Learned estimates of DFT results for known or invented materials (not simulated directly)

Formula & Functional & Interfacial energy γ [J m⁻²] \\
\hline
diamond(111)–zirconium carbide interface & ML-DFT (r2SCAN) & 3.6 \\